At the ML-r2SCAN level, a (221) slab of ordered Mg2Sn0.75Ge0.25 (space group Pm-3m, No. 221) shows a valence band maximum below the vacuum level of 3.66 eV.
At the ML-r2SCAN level, a (211) slab of CsMgBr2Cl (space group P4/mmm, No. 123) shows a valence band maximum below the vacuum level of 6.91 eV.
According to ML-r2SCAN, the (201) surface of TeO2 (space group P42/mbc) has a valence band maximum below the vacuum level of 6.54 eV.
According to ML-r2SCAN, the (201) surface of Ba6Te5S (space group C2/m) has a valence band maximum below the vacuum level of 4.46 eV.
According to ML-r²SCAN+rVV10, a (1-22) slab of C4H6N4O7 (space group P-1, No. 2) has a valence band maximum below the vacuum level of 6.96 eV.
At the ML-r2SCAN level, a (001) slab of KLiP2O6 (space group P21/c, No. 14) shows a valence band maximum below the vacuum level of 6.76 eV.
At the ML-r2SCAN level, a (2-11) slab of KTlZn2(BO3)2 (space group P-1, No. 2) shows a valence band maximum below the vacuum level of 5.32 eV.
At the ML-r2SCAN level, a (11-20) slab of Au2Mg3P10 (space group R3m, No. 160) shows a valence band maximum below the vacuum level of 5.01 eV.
At the ML-r2SCAN level, a (151) slab of Cs2SiB4O9 (space group C2, No. 5) shows a valence band maximum below the vacuum level of 5.33 eV.
At the ML-r2SCAN level, a (001) slab of BaMn2N2 (space group I4/mmm, No. 139) shows a valence band maximum below the vacuum level of 1.34 eV.
According to ML-r²SCAN+D4, the (0001) surface of Bi2TeS2 (space group R-3m) has a valence band maximum below the vacuum level of 6.30 eV.
According to ML-r2SCAN, the (101) surface of GaRhV2O8 (space group C2/m) has a valence band maximum below the vacuum level of 6.86 eV.
At the ML-r2SCAN level, the (1-10) surface of KAlH4P4O14 (space group P-1) shows a valence band maximum below the vacuum level of 7.45 eV.
At the ML-r2SCAN level, a (2-1-12) slab of AcZnIO6 (space group P312, No. 149) shows a valence band maximum below the vacuum level of 6.28 eV.
At the ML-r²SCAN+U level, a (001) slab of SrMg4O9 (space group P4/n, No. 85) shows a valence band maximum below the vacuum level of 5.00 eV.
At the ML-r²SCAN+rVV10 level, the (001) surface of GeSi2O6 (space group C2) shows a valence band maximum below the vacuum level of 8.49 eV.